Predictions of a model fitted to DFT:

| compound | space group | method | total magnetic moment per atom [μB per atom] |
|---|---|---|---|
| Na14Mn2O9 | P-3 | ML-r2SCAN+U | 0.01 |
| lutetium scandium iron boride (LuScFe8B2) | P6/mmm | ML-r²SCAN | 1.43 |
| HgTe6O18 | Pmc2_1 | ML-HSE | 0.00 |
| CsSr3Ti2Ta2O12 | R-3m | ML-r²SCAN | 0.00 |
| intermetallic CaYCuGa | F-43m | ML-r²SCAN | 0.00 |
| Cd2SnTeAs2PbSe6 | P-1 | ML-r2SCAN+rVV10 | 0.00 |
| SrZnOTe | P6_3mc | ML-r²SCAN | 0.00 |
| rubidium tin gallium fluoride (RbSnGaF6) | Pnma | ML-r²SCAN | 0.00 |
| intermetallic Ta3Sr | Pm-3n | ML-optB86b-vdW | 0.00 |
| BeP2 | P41212 | ML-r2SCAN+rVV10 | 0.00 |
| intermetallic Ta6GaAl | R-3 | ML-r²SCAN | 0.00 |
| Au2(SeS3)2(SeS4) | Cmc21 | ML-HSE06+D3 | 0.00 |
| PtTa7Nb7MoO40 | Cm | ML-r2SCANh | 0.00 |
| AgGaGeTe4 | I-4 | ML-r²SCAN | 0.00 |
| intermetallic MgVRh4Pd2 | P4/mmm | ML-r²SCAN | 0.00 |
| ThC3O8 | Immm | ML-HSE | 0.00 |